# Properties predicted by machine learning for materials that may not exist (not first-principles results)

RaFe₂Se₃ (radium iron selenide) [Ccce] was studied in ML-r2SCAN+rVV10 and PBEsol+U, where its static εr equals 17.3. Within ML-r2SCAN+U and HSE06, Cu₃TiO₄ (copper titanium oxide) [C2/m] is found to have a static εr of 29.1. AgAlCr₂O₈ (silver aluminum chromium oxide) [I4̄m2] was studied in ML-r²SCAN, where its static εr equals 12.3. KNiH₃ (potassium nickel hydride) [Pm3̄m] was studied in ML-r2SCAN+U and HSE06, where its static εr equals 8.7. KNaAg₂Te₂ (potassium sodium silver telluride) [C2/m] was studied in ML-r2SCAN and r2SCAN+rVV10, where its static εr equals 11.9. CdGa₄O₇ (cadmium gallium oxide) [C2/c] was studied in ML-r2SCAN and HSE06, where its static εr equals 9.4. Within ML-HSEsol, ZnSc₂GeN₄ [I4̄2m] is found to have a static εr of 12.4. Within ML-r2SCAN and r2SCAN+rVV10, HgBeO₂ (mercury beryllium oxide) [P2₁] is found to have a static εr of 10.2.